Estimated by a model fitted to DFT

Ti$_{2}$AlN (0001) (P6$_{3}$/mmc)/LaRu$_{2}$ (111) (Fd-3m) interface
functional: ML-estimated r²SCAN+rVV10
interfacial work of separation: 3 J m-2

Ta (110) on an In$_{2}$O$_{3}$ (0001) (corundum type) substrate
functional: ML-estimated r²SCAN+rVV10
remark: this method failed a lab check: a work of adhesion's change between two substrates
interfacial work of separation: 3.6 J m-2

Co$_{2}$FeAl (110) (Fm-3m)/CuTe (001) (Pmmn) interface
functional: ML-estimated r²SCAN+rVV10
interfacial work of separation: 1.2 J m-2

GeSb$_{2}$Te$_{4}$ (0001) (R-3m)/CaGeN$_{2}$ (110) (I-42d) interface
functional: ML-estimated r²SCAN+rVV10
interfacial work of separation: 0.4 J m-2

Ag$_{2}$SiS$_{3}$ (10-1) (P2$_{1}$/c)/La$_{2}$O$_{3}$ (0001) (P-3m1) interface
functional: ML-estimated r²SCAN+rVV10
interfacial work of separation: 0.5 J m-2

I4/mmm HfH2(101) on Pm-3m NiAl(110)
functional: ML-estimated r²SCAN+rVV10
interfacial work of separation: 2.6 J m-2

Pm-3m PrHg(100) on I4mm Pb2ZrTiO6(110) [perovskite (100)]
functional: ML-estimated r²SCAN+rVV10
remark: this method failed a lab check: work of separation
interfacial work of separation: 2 J m-2

ZrN (100) (Fm-3m)/Pd$_{3}$S (111) (Cmcm) interface
functional: ML-estimated r²SCAN+rVV10
interfacial work of separation: 2.8 J m-2

AuSn (0001) (P6$_{3}$/mmc)/TiC (100) (Fm-3m) interface
functional: ML-estimated r²SCAN+rVV10
interfacial work of separation: 1.9 J m-2

Fm-3m LaTe(100) on F-43m InP(110)
functional: ML-estimated r²SCAN+rVV10
remark: this method failed a lab check: work of separation
interfacial work of separation: 1 J m-2

Y$_{2}$BiO$_{2}$ (001) (I4/mmm)/RuAl (100) (Pm-3m) interface
functional: ML-estimated r²SCAN+rVV10
interfacial work of separation: 3.3 J m-2

Fm-3m MgO(100) on P42/ncm AuI(001)
functional: ML-estimated r²SCAN+rVV10
interfacial work of separation: 0.3 J m-2

La (110) (Fm-3m)/Ir$_{3}$Ge$_{7}$ (110) (Im-3m) interface
functional: ML-estimated r²SCAN+rVV10
interfacial work of separation: 3.1 J m-2

P63/mcm Zr5Si3(10-10) on Fm-3m Rh2P(110)
functional: ML-estimated r²SCAN+rVV10
interfacial work of separation: 4 J m-2

Fe$_{3}$Al$_{2}$Si$_{4}$ (010) (Cmcm)/Y$_{2}$Ti$_{2}$O$_{7}$ (110) (Fd-3m) interface
functional: ML-estimated r²SCAN+rVV10
remark: this method failed a lab check: work of separation
interfacial work of separation: 1.9 J m-2

Zr$_{2}$Ni (101) (I4/mcm)/Pt (100) (Fm-3m) interface
functional: ML-estimated r²SCAN+rVV10
interfacial work of separation: 6.1 J m-2

Si (100) (Fd-3m)/AlGaAs$_{2}$ (112) (P-4m2) [zincblende (110)] interface
functional: ML-estimated r²SCAN+rVV10
interfacial work of separation: 1.6 J m-2

Sc$_{2}$C (10-10) (P-3m1)/TaSb$_{2}$ (20-1) (C2/m) interface
functional: ML-estimated r²SCAN+rVV10
interfacial work of separation: 1.9 J m-2

ThTe (110) (Pm-3m)/Cu (100) (Fm-3m) interface
functional: ML-estimated r²SCAN+rVV10
interfacial work of separation: 2.2 J m-2

Ta$_{5}$B$_{6}$ (010) (Cmmm)/Zr (0001) (P6$_{3}$/mmc) interface
functional: ML-estimated r²SCAN+rVV10
interfacial work of separation: 5.4 J m-2

P-31c Ti3O(0001) on Cmcm YGe(001)
functional: ML-estimated r²SCAN+rVV10
interfacial work of separation: 2.8 J m-2

SnO (001) (P4/nmm)/Ca$_{4}$Sb$_{2}$O (001) (I4/mmm) interface
functional: ML-estimated r²SCAN+rVV10
interfacial work of separation: 0.4 J m-2

Nb$_{3}$Te$_{4}$ (10-10) (P6$_{3}$/m)/Pd$_{4}$S (110) (P-42$_{1}$c) interface
functional: ML-estimated r²SCAN+rVV10
interfacial work of separation: 2.1 J m-2

Li (110) on a rock salt-type TiC (110) substrate
functional: ML-estimated r²SCAN+rVV10
remark: this method has passed no lab check, and failed one on pairs that react
interfacial work of separation: 2.6 J m-2